Estimates from a network trained on simulations for possibly hypothetical materials (not simulated directly):

intermetallic MgLiIn in P6̄2m, #189; ML-r2SCAN meta-GGA; predicted band gap 0.00 eV
monolayer Bi₂Te₃ supported on Pt(111); ML-r2SCAN+rVV10 with HSE06 band edges (remark: this method failed a lab check); electron barrier -0.46 eV
barium calcium aluminum phosphide BaCa₂AlP₃ in Cmce, #64, (001) surface; ML-r2SCAN+rVV10; ionization energy 3.23 eV
LaH₂(110) (Fm3̄m) contact on Ge(111) (Fd3̄m), fit 3; ML-r2SCAN+rVV10 with HSE06 band edges (remark: this method failed a lab check); electron barrier 0.49 eV
Ag₂HgSiSe₃S in P2/c, #13; ML-r2SCAN+rVV10; shear modulus 12.2 GPa
c-BN(110)/PdGe interface; ML-r2SCAN meta-GGA; interface energy 3.90 J/m²
TaCr in Cmmm, (021) surface; ML-r2SCAN+rVV10; work function 4.13 eV
titanium tin oxide TiSnO₃ in P4mm, #99; ML-r2SCAN+rVV10; electron effective mass 1.25 electron masses
Nb (niobium) in Im3̄m, #229, dilute-limit Cr incorporation; ML-r2SCAN meta-GGA; heat of solution from its element 0.41 eV
Pb₅GeSe₆ in C2/m, #12; ML-r2SCAN+rVV10; electron effective mass 0.156 electron masses
amorphous 44.9In₂O₃–30.4MgO–24.6ZnO (mol%); ML-r2SCAN+rVV10 (remark: a learned potential made the glass); Young's modulus 110 GPa
ScAs(100) (Fm3̄m)/Ga₂O₃(100) (C2/m) interface; ML-r2SCAN+rVV10 (remark: this method failed a lab check); work of separation 0.77 J/m²
Rb₂Sb₄PtSe₁₀ in P1̄, #2, temperature: 300; ML-r2SCAN+rVV10; mean lattice thermal conductivity with one isotope of each element at 300 K by the Boltzmann equation in r2SCAN 0.50 W/(m K)
Ni₄₇ZnGe₄₇Al in Pm, #6; ML-r2SCAN meta-GGA; formation energy -0.23 eV per atom
Cu₂(PO₄)F in C2/c, #15; ML-HSE06 hybrid DFT; predicted band gap 4.01 eV
intermetallic Ca₂CuZn₃ in R3̄m, #166, (213̄1) surface; ML-r2SCAN meta-GGA; work function 2.85 eV